Estimated by a model fitted to DFT

Crystal, Theory, Remark, Work of separation [J/m²]
Hf₂S(0001) deposited on RbLaS₂(0001), ML-r2SCAN+rVV10, this method failed a lab check: work of separation, 0.45
Pnnm OsP2(101) on Pbam PbZrO3(001), ML-r2SCAN+rVV10, -, 1.44
IrGe(001) deposited on Bi₂Se₃(0001), ML-r2SCAN+rVV10, this method failed a lab check: work of separation, 0.63
Ir(110) deposited on cubic BN(110), ML-r2SCAN+rVV10, this method failed a lab check: work of separation, 2.1
ZnGeO₃(0001) deposited on rhombohedral MoS₂(0001), ML-r2SCAN+rVV10, -, 0.52
Rb₂HgO₂(101) deposited on MgI₂(011̄1), ML-r2SCAN+rVV10, -, 0.97
tetragonal GeO₂(100) deposited on Ag₃PO₄(110), ML-r2SCAN+rVV10, -, 0.57
Ru(101̄0) deposited on ZrSi(111), ML-r2SCAN+rVV10, -, 4.38
Ni₃C(011̄2) deposited on Cu(100), ML-r2SCAN+rVV10, -, 3.9
AcH₂(111) deposited on TiIr₃(111), ML-r2SCAN+rVV10, -, 2.85
F-43m GaN(110) on Fm-3m KCl(100), ML-r2SCAN+rVV10, -, 0.38
Pm-3m TiIr3(110) on P63mc CdBr2(0001), ML-r2SCAN+rVV10, this method failed a lab check: work of separation, 0.55
Rh(111) deposited on Er₂O₂Se(0001), ML-r2SCAN+rVV10, this method failed a lab check: work of separation, 1.65
ZrRh₃(100) deposited on tetragonal GeO₂(100), ML-r2SCAN+rVV10, this method failed a lab check: work of separation, 2.39
Sn(101) deposited on monoclinic MoO₂(100), ML-r2SCAN+rVV10, -, 0.84
SnF₃(100) deposited on LaOBr(001), ML-r2SCAN+rVV10, -, 0.41